Properties predicted by machine learning for known or invented materials (not calculations).

Task: estimate the ML-r²SCAN+rVV10 result for P63/mmc PtSb(10-10) on F-43m GaAs(111)B (remark: this method failed a lab check).
Answer: work of separation 1.12 J/m²

Task: estimate the ML-r²SCAN+rVV10 result for a-Se23Si58Te19 (remark: a learned potential made the glass).
Answer: density 3.51 g/cm³

Task: estimate the ML-r²SCAN+rVV10 result for C13H7CdNO5 [P-1] (remark: without LO-TO splitting).
Answer: highest zone-center phonon 3350 cm-1

Task: estimate the ML-r²SCAN with HSE06 band edges result for Sr replacing Ge (Sr(Ge)) in Cu2CdGeSe3S [Cm, no. 8] (optimal growth conditions for forming the defect) (remark: further charges may be stable).
Answer: formation energy with Fermi level in mid gap 3.06 eV

Q: What does ML-r2SCAN give for a (110)-oriented lithium magnesium germanate surface [I-4, no. 82] (from the bulk band edges)?
A: The ionization potential is 7.09 eV.

Task: estimate the ML model of the study of a defect (r²SCAN, against HSE06's band edges, with one trapped carrier's self-interaction removed) result for Ga on Pt's site in PtO2 [P42/mnm] (remark: further charges may be stable).
Answer: defect's formation energy in mid-gap, under the growth that favours it 0.51 eV

Q: What does ML-r²SCAN+rVV10 with HSE06 band edges give for KN3 (001) covered by Ag3Sn (001) (remark: this method failed a lab check)?
A: The electron barrier is 2.88 eV.

Task: estimate the ML-r²SCAN on a learned potential's paths result for C vacancy (V(C)) diffusion in LaZr6ScAs3C5 [P6_3/mmc, no. 194] (path: the easiest).
Answer: migration barrier 3.16 eV

Task: estimate the ML-r2SCAN result for YCu5 on N-terminated diamond (100).
Answer: interface energy 2.15 J/m²

Q: What does ML-HSE06 give for SrAc2Y2O7 [P4_2/mnm, no. 136]?
A: The predicted band gap is 5.20 eV.

Q: What does ML-HSE06 give for a (2-1-13)-oriented GdMgCuAs2 surface [R3, no. 146] (from the bulk band edges)?
A: The ionization potential is 4.23 eV.

Q: What does ML-r²SCAN+rVV10 give for C15H10AgV5O4 [P2_1, no. 4]?
A: The bulk modulus is 25.1 GPa.

Task: estimate the ML-r2SCAN result for a (001)-oriented Ta2Nb4AuAl surface [Pmmm, no. 47].
Answer: work function 4.37 eV

Q: What does ML-r²SCAN+rVV10 give for amorphous C67H24Si4N5 at 1.848 g/cm³ (remark: a learned potential made the glass)?
A: The Young's modulus is 125 GPa.

Task: estimate the ML-r2SCAN result for Al2V6B [R3m, no. 160].
Answer: plasma frequency 2.18 eV

Q: What does ML-PBEsol with spin–orbit coupling give for Ag3Al [Pmmn, no. 59]?
A: The resistivity at 300 K is 5.7 μΩ cm.

Q: What does ML-r2SCAN give for Cs2KAl3F12 [R-3m, no. 166]?
A: The electron effective mass is 0.51 m_e.

Task: estimate the ML-r2SCAN result for a (010)-oriented Na2CrN2 surface [Ibam, no. 72].
Answer: work function 2.03 eV

Q: What does ML-r²SCAN+rVV10 give for a-As28Ge32Se15Te25 (remark: a learned potential made the glass)?
A: The density is 5.04 g/cm³.

Q: What does ML-r2SCAN give for Mg3Ta2Al3Zn5Ag [R3m, no. 160]?
A: The plasma frequency is 3.60 eV.

Task: estimate the ML-HSE06 with spin–orbit coupling result for the junction between GaAs0.5P0.5 and MgS0.875Se0.125 on a (001) GaAs substrate (remark: this method failed a lab check).
Answer: hole barrier from the first layer into the second 2.22 eV

Task: estimate the ML-r²SCAN+rVV10 result for a stack of two VITe4 monolayers (remark: this method failed a lab check).
Answer: work of separation 0.300 J/m²

Task: estimate the ML-HSE06 result for LaYCu6Ga4Rh4O24 [P23].
Answer: predicted band gap 1.35 eV

Task: estimate the ML-r²SCAN+rVV10 result for a-Ge0.55Sn0.45O2 (remark: a learned potential made the glass).
Answer: density 5.15 g/cm³